A fitted model's guesses for possibly hypothetical materials (not first-principles results):

ML-r2SCAN+rVV10 gives an iridium (001) coating on strontium stannate (001) (remark: this method failed a lab check) an adhesion work (no more than twice the surface energy of the metal) of 2.35 J/m^2.
ML-r2SCAN+rVV10 predicts that an AgMg (110) coating on rutile-type titanium dioxide (110) (remark: this method failed a lab check) has an adhesion work (no more than twice the surface energy of the metal) of 1.67 J/m^2.
ML-r2SCAN+rVV10 gives a vanadium (110) coating on magnesium tungstate (−111) (remark: this method failed a lab check) an adhesion work (no more than twice the surface energy of the metal) of 2.41 J/m^2.
ML-r2SCAN+rVV10 predicts that a hafnium (0001) coating on W-ended ditungsten boride (001) (remark: this method failed a lab check) has an adhesion work (no more than twice the surface energy of the metal) of 4.33 J/m^2.
ML-r2SCAN+rVV10 gives Al(111) on In2O3(0001) (corundum structure) (remark: this method failed a lab check) an adhesion work (no more than twice the surface energy of the metal) of 1.53 J/m^2.
ML-r2SCAN+rVV10 gives an iridium (001) coating on Sr-ended strontium molybdate(IV) (001) (remark: this method failed a lab check) an adhesion work (no more than twice the surface energy of the metal) of 1.99 J/m^2.
ML-r2SCAN+rVV10 predicts that a Pt3Sn (111) coating on SnO2-ended barium stannate (001) (remark: this method failed a lab check) has an adhesion work (no more than twice the surface energy of the metal) of 1.64 J/m^2.
ML-r2SCAN+rVV10 gives a platinum (001) coating on molybdenum mononitride (10−10) (remark: this method failed a lab check) an adhesion work (no more than twice the surface energy of the metal) of 3.26 J/m^2.
ML-r2SCAN+rVV10 gives a copper (111) coating on vanadium nitride (001) (remark: this method failed a lab check) an adhesion work (no more than twice the surface energy of the metal) of 1.83 J/m^2.
ML-r2SCAN+rVV10 predicts that an osmium (0001) coating on rutile-type silica (100) (remark: this method failed a lab check) has an adhesion work (no more than twice the surface energy of the metal) of 0.432 J/m^2.
ML-r2SCAN+rVV10 gives a scandium trialuminide (111) coating on polar orthorhombic hafnia-type zirconia (100) (remark: this method failed a lab check) an adhesion work (no more than twice the surface energy of the metal) of 1.47 J/m^2.
ML-r2SCAN+rVV10 gives a rhodium (111) coating on corundum-type gallium oxide (11−20) (remark: this method failed a lab check) an adhesion work (no more than twice the surface energy of the metal) of 1.75 J/m^2.
ML-r2SCAN+rVV10 gives an AgMg (110) coating on TiO2-ended strontium titanate (001) (remark: this method failed a lab check) an adhesion work (no more than twice the surface energy of the metal) of 1.32 J/m^2.
ML-r2SCAN+rVV10 gives a rhodium (001) coating on iridium oxide (110) (remark: this method failed a lab check) an adhesion work (no more than twice the surface energy of the metal) of 2.92 J/m^2.
ML-r2SCAN+rVV10 gives a ruthenium aluminide (110) coating on titanium monosilicide (210) (remark: this method failed a lab check) an adhesion work (no more than twice the surface energy of the metal) of 3.83 J/m^2.
ML-r2SCAN+rVV10 predicts that a rhenium (0001) coating on polar orthorhombic hafnia-type hafnium oxide (100) (remark: this method failed a lab check) has an adhesion work (no more than twice the surface energy of the metal) of 1.77 J/m^2.
ML-r2SCAN+rVV10 predicts that Ce(001) on YAlO3(100) (orthorhombic perovskite structure) (remark: this method failed a lab check) has an adhesion work (no more than twice the surface energy of the metal) of 1.76 J/m^2.
ML-r2SCAN+rVV10 predicts that a cerium (001) coating on polar orthorhombic hafnia-type zirconia (100) (remark: this method failed a lab check) has an adhesion work (no more than twice the surface energy of the metal) of 2.06 J/m^2.
ML-r2SCAN+rVV10 gives a nickel (111) coating on sodium tantalate (001) (remark: this method failed a lab check) an adhesion work (no more than twice the surface energy of the metal) of 1.20 J/m^2.
ML-r2SCAN+rVV10 gives a copper (111) coating on calcium zirconate (001) (remark: this method failed a lab check) an adhesion work (no more than twice the surface energy of the metal) of 1.11 J/m^2.
ML-r2SCAN+rVV10 gives a ruthenium (0001) coating on TaN-ended ditantalum nitride (−12−11) (remark: this method failed a lab check) an adhesion work (no more than twice the surface energy of the metal) of 5.0 J/m^2.
ML-r2SCAN+rVV10 gives a copper (111) coating on lithium metasilicate (100) (remark: this method failed a lab check) an adhesion work (no more than twice the surface energy of the metal) of 0.51 J/m^2.
ML-r2SCAN+rVV10 gives Cr(110) on TiAl-ended Ti3AlC(111) (antiperovskite structure) (remark: this method failed a lab check) an adhesion work (no more than twice the surface energy of the metal) of 4.52 J/m^2.
ML-r2SCAN+rVV10 gives a lead (111) coating on lead tungstate (001) (remark: this method failed a lab check) an adhesion work (no more than twice the surface energy of the metal) of 0.346 J/m^2.